{"formula": "CdAg2GeSeS3", "sg": "Cm", "case": "at 300 K", "xc": "ML-DFT (r2SCAN)", "isochoric heat capacity [MJ/(m³ K)]": 1.61}
{"formula": "SrCaU2O8", "sg": "R3", "case": "at 300 K", "xc": "ML-r2SCAN+U", "isochoric heat capacity [MJ/(m³ K)]": 2.42}
{"formula": "TlInO2", "sg": "C2/c", "case": "at 300 K", "xc": "ML-r2SCAN+rVV10", "isochoric heat capacity [MJ/(m³ K)]": 2.17}
{"formula": "PrN5", "sg": "P21/m", "case": "at 300 K", "xc": "ML-DFT (r2SCAN)", "isochoric heat capacity [MJ/(m³ K)]": 2.14}
{"formula": "Y2SbO5", "sg": "P-1", "case": "at 300 K", "xc": "ML-DFT (r2SCAN)", "isochoric heat capacity [MJ/(m³ K)]": 2.30}
{"formula": "CaBa2Te3", "sg": "P-3m1", "case": "at 300 K", "xc": "ML-r2SCAN+rVV10", "isochoric heat capacity [MJ/(m³ K)]": 1.03}
{"formula": "Cr3Br2ClO3", "sg": "Pmmn", "case": "at 300 K", "xc": "ML-r2SCAN+U+rVV10", "isochoric heat capacity [MJ/(m³ K)]": 1.97}
{"formula": "Sr7CrB6O18", "sg": "P-1", "case": "at 300 K", "xc": "ML-r2SCAN+U", "isochoric heat capacity [MJ/(m³ K)]": 2.23}
{"formula": "Cd4AsTe2I", "sg": "I-42m", "case": "at 300 K", "xc": "ML-r2SCAN+rVV10", "isochoric heat capacity [MJ/(m³ K)]": 1.17}
{"formula": "Cr4AlAgSe8", "sg": "F-43m", "case": "at 300 K", "xc": "ML-DFT (r2SCAN)", "isochoric heat capacity [MJ/(m³ K)]": 1.79}
{"formula": "Bi2Ni2HfMg", "sg": "I-42d", "case": "at 300 K", "xc": "ML-DFT (r2SCAN)", "isochoric heat capacity [MJ/(m³ K)]": 1.99}
{"formula": "CaMgGeO4", "sg": "Pnma", "case": "at 300 K", "xc": "ML-DFT (r2SCAN)", "isochoric heat capacity [MJ/(m³ K)]": 2.46}
{"formula": "Pr3Si2O7Cl3", "sg": "P21", "case": "at 300 K", "xc": "ML-DFT (r2SCAN)", "isochoric heat capacity [MJ/(m³ K)]": 1.99}
{"formula": "Ba3CaF8", "sg": "I4/mmm", "case": "at 300 K", "xc": "ML-DFT (r2SCAN)", "isochoric heat capacity [MJ/(m³ K)]": 2.10}
{"formula": "Al3KCs2F12", "sg": "Cmc21", "case": "at 300 K", "xc": "ML-DFT (r2SCAN)", "isochoric heat capacity [MJ/(m³ K)]": 2.22}
{"formula": "MgMn2SbO6", "sg": "P1", "case": "at 300 K", "xc": "ML-r2SCAN+U", "isochoric heat capacity [MJ/(m³ K)]": 2.88}
{"formula": "Li3ScCu2P2S10", "sg": "P-1", "case": "at 300 K", "xc": "ML-DFT (r2SCAN)", "isochoric heat capacity [MJ/(m³ K)]": 1.80}
{"formula": "Sr4TiO6", "sg": "R-3c", "case": "at 300 K", "xc": "ML-DFT (r2SCAN)", "isochoric heat capacity [MJ/(m³ K)]": 2.36}
{"formula": "BeRb2SiSe4", "sg": "I-4", "case": "at 300 K", "xc": "ML-r2SCAN+rVV10", "isochoric heat capacity [MJ/(m³ K)]": 1.36}
{"formula": "TmNaSe2", "sg": "R-3m", "case": "at 300 K", "xc": "ML-r2SCAN+rVV10", "isochoric heat capacity [MJ/(m³ K)]": 1.63}
{"formula": "CrNbMnO6", "sg": "Cm", "case": "at 300 K", "xc": "ML-r2SCAN+U", "isochoric heat capacity [MJ/(m³ K)]": 2.73}
{"formula": "MnSbSe2Br", "sg": "Fddd", "case": "at 300 K", "xc": "ML-r2SCAN+rVV10", "isochoric heat capacity [MJ/(m³ K)]": 1.57}
{"formula": "MgBeGe2As4", "sg": "I-42m", "case": "at 300 K", "xc": "ML-DFT (r2SCAN)", "isochoric heat capacity [MJ/(m³ K)]": 1.69}
{"formula": "Sr2Ra2As2O", "sg": "I4/mmm", "case": "at 300 K", "xc": "ML-r2SCAN+rVV10", "isochoric heat capacity [MJ/(m³ K)]": 1.29}
{"formula": "Mo2MnSr2O8", "sg": "C2/m", "case": "at 300 K", "xc": "ML-r2SCAN+U", "isochoric heat capacity [MJ/(m³ K)]": 2.30}
{"formula": "AgYCdTe3", "sg": "P21/m", "case": "at 300 K", "xc": "ML-r2SCAN+rVV10", "isochoric heat capacity [MJ/(m³ K)]": 1.32}
{"formula": "AlZn2KS4", "sg": "I-42m", "case": "at 300 K", "xc": "ML-DFT (r2SCAN)", "isochoric heat capacity [MJ/(m³ K)]": 1.70}
{"formula": "Mg3Al6Zn3Te13S2", "sg": "P-1", "case": "at 300 K", "xc": "ML-r2SCAN+rVV10", "isochoric heat capacity [MJ/(m³ K)]": 1.30}
{"formula": "Ga7CrBa9O21", "sg": "I4/mmm", "case": "at 300 K", "xc": "ML-DFT (r2SCAN)", "isochoric heat capacity [MJ/(m³ K)]": 2.32}
{"formula": "Sr3FePtO6", "sg": "C2/c", "case": "at 300 K", "xc": "ML-DFT (r2SCAN)", "isochoric heat capacity [MJ/(m³ K)]": 2.54}
{"formula": "indium(II) sulfide", "sg": "R-3m", "case": "at 300 K", "xc": "ML-r2SCAN+rVV10", "isochoric heat capacity [MJ/(m³ K)]": 1.46}